formula & functional & remark & density (d) [g/cm³] \\
\hline
Al2O3-TiO2-B2O3 glass (33.6 mol% Al2O3 and 22.7 mol% B2O3, balance TiO2) & ML-r2SCAN+rVV10 & a learned potential made the glass & 3.04 \\